All results below come from a machine-learned surrogate that estimates what the named method would give; none is a calculation or measurement. Some random noise has been added.

If you need the E_bind (isolated defects minus complex) for neutral defects for a vacancy on the O sublattice complexed with Co incorporated on the Ce sublattice in ceria (CeO$_2$), ML-hybrid DFT (HSE06) gives 1.1 eV.
If ML-hybrid DFT (HSE06) is used for a single aluminum adatom directly beside a single yttrium atom replacing Mo in 1L-MoS₂, the resulting association energy (energy released on pairing, with all species neutral) is 2.0 eV.
ML-hybrid DFT (HSE06) predicts the E_bind for neutral defects (positive if bound) for the cobalt-nickel pair (Co(i)–Ni(i)) in zircon (ZrSiO4) to be 1.3 eV.
Note on a boron substitutional on gallium neighboring a zinc substitutional on gallium in zinc-blende GaP: binding energy (positive if they attract) (between neutral defects) with ML-hybrid DFT (HSE06) is about 0.4 eV.
Method: ML-hybrid DFT (HSE06); property: association energy (neutral pair from neutral constituents, > 0 is attractive); structure: Be on Si's site next to Br on C's site in 3C-SiC (F-43m); value: about 5.2 eV.
The ML-hybrid DFT (HSE06) prediction for the binding energy (positive if they attract) (between neutral defects) of the (N_Te + F_i) complex in ZnTe (zinc telluride) is 1.19 eV.
Property: pair binding energy for neutral pair from neutral constituents (isolated defects minus complex); system: interstitial C next to interstitial Ni in rutile SnO2 (P42/mnm); ML-hybrid DFT (HSE06) value: 2.07 eV.
The value we adopt for the ML-hybrid DFT (HSE06) Eb for neutral defects (isolated defects minus complex) of a vacancy of O next to Sr on Cu's site in Cu2O (Pn-3m) is 0.1 eV.
The ML-hybrid DFT (HSE06) data give the pair binding energy for neutral pair from neutral constituents (energy cost of separating the pair) for O on N's site next to interstitial Hf in beta-Si3N4 (P63/m) as about 0.0 eV.
For the complex formed by chromium on the boron site and phosphorus on the nitrogen site in hexagonal boron nitride, ML-hybrid DFT (HSE06) gives the Eb for neutral defects (energy released on pairing) as 1.6 eV.
In the case of the (H_O + Zn_i) complex in wurtzite BeO (P6_3mc), the binding energy of the complex (neutral pair from neutral constituents, positive if bound) from ML-hybrid DFT (HSE06) is 3.4 eV.
We report the ML-hybrid DFT (HSE06) pairing energy for neutral pair from neutral constituents (energy released on pairing) for the chromium–hydrogen complex (Cr_i–H_i) in 2H-WS2 (No. 194) as 1.5 eV.
For a system consisting of Ni at an interstitial site adjacent to Au at an interstitial site (Niᵢ–Auᵢ) in cubic indium sesquioxide, the ML-hybrid DFT (HSE06) pair binding energy for neutral defects (> 0 is attractive) is 0.8 eV.
